Machine-learning estimates, not calculations

{"formula": "P4/mmm NbIr(101) on I-42d AgAlTe2(110)", "xc": "surrogate r2SCAN+rVV10", "remark": "this method failed a lab check: work of separation", "W_sep [J/m^2]": 1.8}